Estimates from a network trained on simulations for materials that may not exist (not simulated directly):

[ML-r²SCAN+rVV10 with HSE06 band edges] orthorhombic Sb₂Se₃(101)/cubic Mg₂Sn(111): ΔEc (Sb₂Se₃ relative to Mg₂Sn) = -0.12 eV
[ML-r2SCAN] BaBiO(PO₄) in P1̄, no. 2: polaron binding energy for electrons = 215 meV
[ML-r2SCAN] Ca₂Rh₆ZnB in R3̄m, no. 166: σ_abs/V for a small spherical nanoparticle in water at λ = 400–700 nm = 19.1 μm²/μm³
[ML-HSE06] Ba₃Ga₂SnTe₄S₃ in P1̄, no. 2: estimated min. direct gap (incl. SOC) = 1.95 eV
[ML-r²SCAN+U+rVV10] Cs2CrAt4 in Pmna: ρ_calc = 5.73 g/cm³
[ML-r²SCAN+rVV10 with HSE06 band edges] tetragonal TaO₂(100)/cubic GaP(111)B stack (remark: this method failed a lab check): barrier height ΦBp = 0.95 eV
[ML-r2SCAN] Li₈Nb₃V₂Ag₇S₂₀ in C222₁, no. 20: C12 = 17 GPa
[ML-r²SCAN+rVV10] film of fcc Cu(111) on cubic ErNiSb(110): dipole-induced potential shift at the interface = 1.28 eV
[ML-r²SCAN+rVV10 and r²SCAN] SmAl6Sb7 in Imm2: binding energy of the hole polaron = 7.4 meV
[ML-r2SCAN] MgRhAu in P4/nmm: reflectivity at 650 nm = 63.4 %
[ML-r2SCAN] MnTaCoAu in P4mm, no. 99: ε″ (interband, 1 eV) = 34.0
[ML-r²SCAN+rVV10 shifted to the HSE06 gap] AlSbI₆ in C2, no. 5: E_onset (direct absorption, α = 1/μm) = 3.02 eV